La2O(SO4)2 (space group No. 2) | ML-DFT-r2SCAN | predicted E_g^dir (with SOC): 5.4 eV
C3H7Cl2PO2Pb (space group P21/c) | ML-DFT-HSE06 | predicted E_g^dir (with SOC): 4.1 eV
CsNaGa2I8 (space group No. 148) | ML-r²SCAN+rVV10 | predicted E_g^dir (with SOC): 2.9 eV
CdMgS2 (space group Pmm2) | ML-GW (G₀W₀@r²SCAN) | predicted E_g^dir (with SOC): 3.7 eV
K2BiNbO6 (space group No. 225) | ML-DFT-HSE06 | predicted E_g^dir (with SOC): 2.3 eV
Hf2(NbO4)2(SO4) (space group No. 9) | ML-DFT-HSE06 | predicted E_g^dir (with SOC): 4.9 eV
FrTh3MnTl8Br12Cl11 (space group No. 82) | ML-r²SCAN+rVV10 | predicted E_g^dir (with SOC): 1.8 eV
Cs2GeTe3O12 (space group No. 166) | ML-DFT-HSE06 | predicted E_g^dir (with SOC): 2.7 eV